1. ScMgIn [No. 194], (10-10) slab: ML-DFT (r2SCAN) work function Φ 3.83 eV
2. Li9Mg2Zn6Cd3 [Pm-3m], (210) surface: ML-DFT (r2SCAN) work function Φ 3.38 eV